A fitted model's guesses for materials that may not exist

When YOF (#129) is calculated with ML-r2SCAN meta-GGA, the α_V/3 at room temperature is 13 ppm/K. We ran ML-r2SCAN meta-GGA on the (110) facet of AlPtZn (#1) and found that its surface energy per unit area is 1.3 J m⁻². We ran ML-r2SCAN meta-GGA on the (201) facet of MoRh5 (#65) and found that its surface energy per unit area is 2.6 J m⁻². When Ni3RuSb3 (#63) is calculated with ML-HSE06+D3, the formation energy from the elements is -0.2 eV/atom. We ran ML-r2SCAN with HSE06 band edges on CoAl on top of GaN (10-10) (remark: this method failed a lab check) and found that its Φ_Bn is 0.9 eV. When melt-quenched amorphous C9Ga17S60Te14 is calculated with an ML model of a learned potential, the mass density ρ_m is 3.2 g/cm^3. We ran ML-r2SCAN meta-GGA on the (10-10) surface of LiTlF4 (P63mc) and found that its surface energy per unit area is 0.4 J m⁻². We ran ML-r2SCAN meta-GGA on NdOs4Bi12 (#204) and found that its formation energy from the elements is 0.0 eV/atom. When BeZrN2 (I-42d) is calculated with ML-HSE06 hybrid DFT, the high-frequency dielectric constant is 6.1. When the (20-1) facet of Pd4AuB (#15) is calculated with ML-r2SCAN meta-GGA, the surface energy per unit area is 1.4 J m⁻². We ran ML-HSE06 hybrid DFT on the (001) facet of K2Li2PbO4 (#12) (from the bulk band edges) and found that its IP is 3.5 eV. When a-B11Fe80Hf9 is calculated with ML-r2SCAN meta-GGA (remark: a learned potential made the glass; the modulus is about 15% above a fully relaxed glass's), the elastic modulus (E) is 145 GPa. When a film of SnSe2 (0001) (P-3m1) on HfO2 (110) (Pca2_1) is calculated with ML-r2SCAN+rVV10 with HSE06 band edges, the band offset VBM(SnSe2) − VBM(HfO2) is 0.5 eV. We ran ML-r2SCAN meta-GGA on LaPdAl3 (I4mm) and found that its modulus of elasticity in shear is 45 GPa. We ran ML-r2SCAN meta-GGA on the (001) facet of Li5GeAs3 (#15) and found that its work function Φ is 3.7 eV. We ran ML-r2SCAN meta-GGA on the (111) facet of K8Bi3Ta5O24 (#221) and found that its surface energy per unit area is 1.1 J m⁻².